Calculated results with some random noise added

When the boron–boron complex (B_Si–B_Si) in diamond cubic silicon is calculated with approximate HSE06, the E(0/2-) - E_VBM is 0.33 eV.

When the vacancy–scandium complex (Vac_N–Sc_Al) in wurtzite aluminum nitride [P6_3mc] is calculated with approximate HSE06, the E(2+/+) - E_VBM is 0.9 eV.